TiO<sub>2</sub>(112) (I4<sub>1</sub>/amd) grown on rhombohedral NaHoS<sub>2</sub>(0001) by ML-r2SCAN+rVV10 (remark: this method failed a lab check) => work of separation 0.37 J/m²
I4/mmm Ba2ZrO4(001) on P63/mmc InGaO3(0001) by ML-r2SCAN+rVV10 (remark: this method failed a lab check) => work of separation 0.73 J/m²
B2 YAg(110) grown on cubic LaP(100) by ML-r2SCAN+rVV10 (remark: this method failed a lab check) => work of separation 1.51 J/m²
hexagonal AuSn(10-10) grown on fcc Cu(111) by ML-r2SCAN+rVV10 (remark: this method failed a lab check) => work of separation 2.03 J/m²